Properties predicted by machine learning.

Potassium incorporated on the barium sublattice (KBa) in LiBaAs (P-6m2) was studied in ML-r²SCAN+rVV10 with HSE06 band edges (remark: further charges may be stable), where its acceptor ionization energy (−/0) equals 0.00 eV.

Sulfur incorporated on the chlorine sublattice (SCl) in beryllium chloride (BeCl2) (Ibam) was studied in ML-DD-RSH-CAM (remark: further charges may be stable), where its acceptor ionization energy (−/0) equals 4.98 eV.

Niobium incorporated on the thorium sublattice (NbTh) in thorium oxyselenide (ThOSe) (P4/nmm) was studied in ML-r²SCAN with HSE06 band edges (remark: further charges may be stable), where its acceptor ionization energy (−/0) equals 1.21 eV.

Within ML-r²SCAN with HSE06 band edges, tellurium on the gallium site (TeGa) in In2Ga2SiTe4 (C2) (remark: further charges may be stable) is found to have an acceptor ionization energy (−/0) of 0.62 eV.

Within ML-DFT-HSE06, nitrogen incorporated on the germanium sublattice (NGe) in chalcopyrite BeGeP2 (remark: further charges may be stable) is found to have an acceptor ionization energy (−/0) of 1.17 eV.

Magnesium incorporated on the scandium sublattice (MgSc) in CaScF5 (C2/c) was studied in ML-r²SCAN with HSE06 band edges (remark: further charges may be stable), where its acceptor ionization energy (−/0) equals 2.85 eV.

Within ML-DD-RSH-CAM, manganese incorporated on the zinc sublattice (MnZn) in YZnAsO (P4/nmm) (remark: further charges may be stable) is found to have an acceptor ionization energy (−/0) of 1.18 eV.

Iron incorporated on the tantalum sublattice (FeTa) in SrGaTaO5 (C2/c) was studied in ML-DFT-HSE06 (remark: further charges may be stable), where its acceptor ionization energy (−/0) equals 1.44 eV.

Si on P's site in P (P-1) was studied in ML-DD-RSH-CAM (remark: further charges may be stable), where its acceptor ionization energy (−/0) equals 1.35 eV.

Within ML-r²SCAN+rVV10 with HSE06 band edges, the tellurium vacancy (VTe) in ordered Mg0.5Zn0.5Te (P-4m2) (remark: further charges may be stable) is found to have an acceptor ionization energy (−/0) of 2.08 eV.

Within ML-r²SCAN with HSE06 band edges, Mg on La's site in YLa3Se6 (P21/m) (remark: further charges may be stable) is found to have an acceptor ionization energy (−/0) of 0.21 eV.

Within ML-r²SCAN+rVV10 with HSE06 band edges, the carbon vacancy (VC) in C22H24S2 (P-1) (remark: further charges may be stable) is found to have an acceptor ionization energy (−/0) of 3.30 eV.